Estimated by a model fitted to DFT

{"formula": "monoclinic HfO2", "case": "nearest-neighbour pair of one Mn atom in an interstitial position and Zr substituting for Hf", "xc": "estimated HSE06", "remark": "shallow levels aren't counted", "ε(+3/+2) − E_V [eV]": 1.98}
{"formula": "β-Si3N4", "case": "interstitial O atom directly beside one S atom in place of a host N atom", "xc": "ML-estimated HSE06", "remark": "shallow levels aren't counted", "transition level above valence band (+1/-1) [eV]": 1.75}
{"formula": "zinc-blende GaP", "case": "interstitial Cl next to an extra, interstitial Ni atom", "xc": "ML-HSE06", "remark": "shallow levels aren't counted", "ε(+1/0) referenced to the valence band edge [eV]": 1.1}
{"formula": "monoclinic ZrO2", "case": "Sr occupying one Zr site paired with one Cr atom in an interstitial position at nearest-neighbour distance", "xc": "surrogate HSE06", "remark": "shallow levels aren't counted", "ε(-2/-3) above the valence band maximum [eV]": 5.15}
{"formula": "alpha-quartz GeO2", "case": "Ga on the Ge site paired with Sn in place of one Ge atom", "xc": "ML-HSE06", "remark": "shallow levels aren't counted", "transition level above valence band (0/-1) [eV]": 1.49}
{"formula": "zinc-blende ZnSe", "sg": "F-43m", "case": "La on Zn's site next to interstitial H", "xc": "estimated HSE06", "remark": "shallow levels aren't counted", "+2/0 charge-state transition energy above the VBM [eV]": 1.24}
{"formula": "bixbyite In2O3", "case": "complex of an Ag atom occupying an In site and Ga replacing an In atom", "xc": "ML-estimated HSE06", "remark": "shallow levels aren't counted", "transition level above valence band (-1/-2) [eV]": 1.57}
{"formula": "β-Ga2O3", "case": "Ge on Ga's site next to Nb on Ga's site", "xc": "ML-estimated HSE06", "remark": "shallow levels aren't counted", "thermodynamic +2/+1 level above the valence band [eV]": 3.26}
{"formula": "wurtzite BeO", "case": "complex of an extra, interstitial nickel atom and a Ni_i interstitial", "xc": "estimated HSE06", "remark": "shallow levels aren't counted", "transition level above valence band (+2/+1) [eV]": 3.78}
{"formula": "2H-WSe2", "sg": "P63/mmc", "case": "Ga_W substitutional defect next to Cr at an interstitial site", "xc": "surrogate HSE06", "remark": "shallow levels aren't counted", "transition level above valence band (0/-1) [eV]": 0.52}
{"formula": "zircon (ZrSiO4)", "case": "Li_Si-V_O pair", "xc": "ML-predicted HSE06", "remark": "shallow levels aren't counted", "position of the +2/+1 level above the VBM [eV]": 0.89}
{"formula": "molybdenite (MoS2)", "sg": "P63/mmc", "case": "Ca on Mo's site next to a vacancy of Mo", "xc": "surrogate HSE06", "remark": "shallow levels aren't counted", "0/-1 level relative to the VBM [eV]": 0.36}
{"formula": "germanium", "case": "Sn substituting for Ge next to interstitial Ge", "xc": "estimated HSE06", "remark": "shallow levels aren't counted", "ε(+2/0) − E_V [eV]": 0.46}
{"formula": "4H-SiC", "case": "Pd_C-O_i complex", "xc": "surrogate HSE06", "remark": "shallow levels aren't counted", "transition level above valence band (-2/-3) [eV]": 3.1}
{"formula": "rhombohedral LaAlO3", "case": "Hf on the Al site paired with interstitial Mn", "xc": "ML-estimated HSE06", "remark": "shallow levels aren't counted", "+1/0 ionization level above the VBM [eV]": 4.65}
{"formula": "wurtzite AlN", "case": "germanium on the aluminum site beside cadmium replacing an aluminum atom", "xc": "ML-HSE06", "remark": "shallow levels aren't counted", "location of ε(+1/0) above the valence band edge [eV]": 0.45}
{"formula": "ZnTe", "sg": "F-43m", "case": "Ag_Zn-V_Te pair", "xc": "ML-HSE06", "remark": "shallow levels aren't counted", "ε(+1/-1) referenced to the valence band edge [eV]": 1.22}
{"formula": "θ-Al2O3", "case": "La occupying one Al site as a nearest neighbour of one Ti atom in place of a host Al atom", "xc": "surrogate HSE06", "remark": "shallow levels aren't counted", "position of the +1/0 level above the VBM [eV]": 3.79}
{"formula": "α-quartz SiO2", "case": "Be at an interstitial site as a nearest neighbour of Nb at a site normally held by Si", "xc": "surrogate HSE06", "remark": "shallow levels aren't counted", "+3/+2 level, VBM-referenced [eV]": 2.66}
{"formula": "cubic BN", "case": "nearest-neighbour pair of Na on the B sublattice and interstitial Ni", "xc": "estimated HSE06", "remark": "shallow levels aren't counted", "thermodynamic charge transition level (+1/0) from the valence band [eV]": 1}
{"formula": "diamond (C)", "case": "vacancy of C next to interstitial Mn", "xc": "surrogate HSE06", "remark": "shallow levels aren't counted", "location of ε(0/-1) above the valence band edge [eV]": 3.52}
{"formula": "orthorhombic Si2N2O", "case": "chlorine in place of one nitrogen atom paired with an extra, interstitial silicon atom", "xc": "ML-HSE06", "remark": "shallow levels aren't counted", "ε(+1/0) − E_V [eV]": 3.12}
{"formula": "wurtzite GaN", "case": "complex of a vacancy left by a missing Ga atom and interstitial Cr at nearest-neighbour separation", "xc": "ML-estimated HSE06", "remark": "shallow levels aren't counted", "transition level above valence band (+2/+1) [eV]": 0.46}
{"formula": "2H-WS2", "case": "complex of N at an interstitial site and Y on the W sublattice at nearest-neighbour separation", "xc": "ML-predicted HSE06", "remark": "shallow levels aren't counted", "location of ε(-1/-2) above the valence band edge [eV]": 1.28}
{"formula": "Si-I", "case": "Ge on Si's site next to a vacancy of Si", "xc": "ML-predicted HSE06", "remark": "shallow levels aren't counted", "transition level for 0/-1 relative to the VBM [eV]": 0.71}
{"formula": "HfZrO4", "sg": "Pc", "case": "one F atom in place of a host O atom immediately neighbouring interstitial Fe, an ordered alloy", "xc": "surrogate HSE06", "remark": "shallow levels aren't counted", "thermodynamic +4/+3 level above the valence band [eV]": 1.66}
{"formula": "hexagonal La2O3", "case": "In on La's site next to Y on La's site", "xc": "estimated HSE06", "remark": "shallow levels aren't counted", "transition level for 0/-2 relative to the VBM [eV]": 4.67}
{"formula": "cubic InP", "sg": "F-43m", "case": "complex of Si at a site normally held by In and Ni on the In sublattice at nearest-neighbour separation", "xc": "ML-estimated HSE06", "remark": "shallow levels aren't counted", "transition level above valence band (+1/0) [eV]": 0.07}
{"formula": "litharge-type SnO", "case": "complex of La in place of one Sn atom and Zr on the Sn site", "xc": "ML-estimated HSE06", "remark": "shallow levels aren't counted", "transition level for +1/-1 relative to the VBM [eV]": 0.39}
{"formula": "cubic BAs", "case": "Sb_B-Ta_B pair", "xc": "ML-predicted HSE06", "remark": "shallow levels aren't counted", "ε(+3/+2) − E_V [eV]": 0.32}
{"formula": "zinc-blende GaSb", "sg": "F-43m", "case": "P on Ga's site next to W on Ga's site", "xc": "ML-estimated HSE06", "remark": "shallow levels aren't counted", "position of the 0/-1 level above the VBM [eV]": 0.73}
{"formula": "zinc-blende AlAs", "case": "single Si atom replacing Al in the first coordination shell of the Cl-on-As substitution", "xc": "estimated HSE06", "remark": "shallow levels aren't counted", "+2/+1 level relative to the VBM [eV]": 0.74}